# A fitted model's guesses for known or invented materials (not calculations)

TaSbO4 in Pna21 (at 300 K) was studied in ML-DFT-r2SCAN, where its percent of heat-carrying phonon scattering due to four-phonon processes equals 13.0.